{"compound": "CuSbSe", "space_group": "Cm", "method": "ML-r2SCAN+rVV10", "zero-point energy [meV/atom]": 23.7}
{"compound": "Cu2HgGeS4 (010)", "space_group": "Pmn21", "system": "from the bulk band edges", "method": "ML-r2SCAN", "CBM depth below vacuum [eV]": 4.79}